Crystal & Symmetry & Functional & Predicted band gap [eV] \\
\hline
HfAgGe & No. 194 & ML-DFT (r2SCAN) & 0.00 \\